Machine-learning estimates, not calculations

Crystal & Symmetry & System & Functional & Remark & Result \\
\hline
HfO$_2$ & Pca2$_1$ & Mn$_\text{Hf}$–V$_\text{Hf}$ complex & ML-predicted HSE06 & shallow levels aren't counted & transition level above valence band (+1/0) 1.21 eV \\
diamond cubic Si & - & Ge$_\text{Si}$–Be$_\text{i}$ complex & ML-estimated HSE06 & - & binding energy (positive if they attract) (Ge_Si(0) + Be_i(+2) → Ge_Si–Be_i(+2)) -0.04 eV \\
4H-SiC & P63mc & P on C's site next to a vacancy of Si & surrogate HSE06 & - & binding energy (positive if they attract) (P_C(+1) + v_Si(-4) → P_C–v_Si(-3)) 3.77 eV \\
sapphire (Al$_2$O$_3$) & - & Hf$_\text{Al}$–Na$_\text{Al}$ complex & surrogate HSE06 & - & binding energy (positive if they attract) (between neutral defects) 6.51 eV \\
bixbyite In$_2$O$_3$ & - & Mo$_\text{In}$–Si$_\text{In}$ complex & ML-predicted HSE06 & shallow levels aren't counted & transition level above valence band (+4/+3) 1.52 eV \\
monoclinic ZrO$_2$ & - & Re$_\text{Zr}$–Sb$_\text{Zr}$ complex & ML-HSE06 & shallow levels aren't counted & transition level below conduction band (-2/-3) 0.2 eV \\
diamond-cubic Ge & - & F$_\text{i}$–Mn$_\text{i}$ complex & ML-HSE06 & - & binding energy (positive if they attract) (F_i(-1) + Mn_i(+1) → F_i–Mn_i(0)) 0.76 eV \\